Estimated by a model fitted to DFT

Formula & Method & Remark & Interfacial work of separation [J/m²] \\
\hline
film of Cd(0001) (P6$_3$/mmc) on CaCO$_3$(10$\bar{1}$1) (R$\bar{3}$c) & ML-r²SCAN+rVV10 & this method failed a lab check: work of separation & 0.4 \\
film of ThRh$_3$(110) (Pm$\bar{3}$m) on Ga$_2$O$_3$(100) (C2/m) & ML-r²SCAN+rVV10 & this method failed a lab check: work of separation & 1.56 \\
film of Cu$_3$NbSe$_4$(110) (P$\bar{4}$3m) on Ga$_7$Te$_{10}$(01$\bar{1}$2) (R32) & ML-r²SCAN+rVV10 & - & 0.6 \\
Sr(001) deposited on wurtzite-type GaN(11$\bar{2}$0) & ML-r²SCAN+rVV10 & this method failed its lab check & 1.58 \\